Surrogate-model predictions

{"formula": "zinc-blende SiGe", "sg": "F-43m", "case": "Ga on Si's site next to Ni on Si's site, an ordered alloy", "xc": "surrogate hybrid DFT (HSE06)", "remark": "shallow levels aren't counted", "(+/0) charge transition level above the VBM [eV]": 0.02}
{"formula": "polar orthorhombic hafnium oxide", "sg": "Pca2₁", "case": "lithium interstitial next to the oxygen vacancy", "xc": "ML-estimated hybrid DFT (HSE06)", "E_bind (> 0 is attractive) for neutral pair from neutral constituents [eV]": 1.34}
{"formula": "ordered ferroelectric HZO", "case": "diffusion of interstitial arsenic, charge state +3", "xc": "surrogate DFT (r2SCAN)", "migration barrier [eV]": 1.98}
{"formula": "A-type lanthanum oxide", "case": "titanium replacing lanthanum next to gallium replacing oxygen", "xc": "estimated hybrid DFT (HSE06)", "E_bind (> 0 is attractive) for Ga_O (q = -3) + Ti_La (q = -1) ⇌ (Ga_O-Ti_La) (q = -4) [eV]": 0.8}